Approximate values from a learned model for possibly hypothetical materials (not calculations):

[ML-r2SCAN with HSE06 band edges] WGe2 on AlN(000-1) (remark: this method failed a lab check): electron injection barrier = 2.52 eV
[ML-r2SCAN meta-GGA] Fe in Al at 400 K: intergranular segregation free energy = -0.36 eV
[ML-r2SCAN+U+rVV10] Ni16TiSi15O48 (space group P1): bulk modulus K = 114 GPa
[ML-r2SCAN+rVV10] Rb3GaF6 (space group Fm-3m) (remark: without LO-TO splitting): ω_max(Γ) = 542 cm^-1
[ML-r2SCAN+rVV10] C (space group P63/mmc), dilute zinc on a lattice site: heat of solution ΔH_sol from the pure element = 5.18 eV
[ML-DFT (PBEsol)] ThPt12 (space group R-3m): electron-phonon resistivity at 300 K = 45.8 μΩ-cm
[ML-r2SCAN+rVV10] CdInAlS4 (space group I-4): bulk modulus K = 39.8 GPa
[ML-r2SCAN+rVV10 with HSE06 band edges] SnS monolayer supported on Al(111) (remark: this method failed a lab check): electron injection barrier = 0.84 eV
[ML-r2SCAN meta-GGA] IrTaVO6 (space group Cm) (remark: without LO-TO splitting): ω_max(Γ) = 814 cm^-1
[ML-r2SCAN+U+rVV10] YCoB2O6 (space group P-1): shear modulus of elasticity = 82 GPa
[ML-r2SCAN+rVV10] amorphous Si0.83La0.12Y0.05O0.457N0.972 (remark: a learned potential made the glass): energy of formation = -1.78 eV/atom
[ML-r2SCAN meta-GGA] ZrAg3In (space group Cmcm): intraband plasma frequency = 3.58 eV
[ML-HSE06 hybrid DFT] TiAs2O7 (space group C2/c), hydrogen at an interstitial site (remark: further charges may be stable): (1+/0) CTL above the VBM = 3.83 eV
[ML-r2SCAN meta-GGA] Nd3BeCrTe7 (space group P63) (remark: without LO-TO splitting): ω_max(Γ) = 414 cm^-1
[ML-HSE06 hybrid DFT] Sr3Sc2O6 (space group I4/mmm), manganese incorporated on the strontium sublattice (remark: further charges may be stable): (1+/0) CTL above the VBM = 1.52 eV
[ML-r2SCAN and r2SCAN+rVV10] K2P3 (space group Fmmm): static dielectric constant ε_0 = 7.2